Estimates, from a fitted model

# ML-estimated thermal expansion coefficient [ppm/K]; ML-estimated bulk modulus [GPa]; ML-estimated elastic modulus [GPa]; ML-estimated volume per atom [Å³]; ML-estimated Knoop hardness [gigapascals]
SnTi: 11.5, 101, 140, 20.3, 4.84
Te0.17Se0.83: 28.2, 16.8, 33, 27.7, 0.87
W2DyCsO8: 10.0, 102, 100, 14.29, 4.75
TiSiTe6: 19.4, 26.7, 35, 29.1, 1.45
Bi18Eu21Zn4: 16.5, 39.0, 52, 33.9, 1.57
Ni0.1Zn0.9O: 5.6, 145, 120, 11.74, 5.4
Cd5Ba3K2Se3O18: 14.4, 65, 73, 15.57, 3.29
EuSbI5: 26.2, 13.3, 18, 42.7, 0.59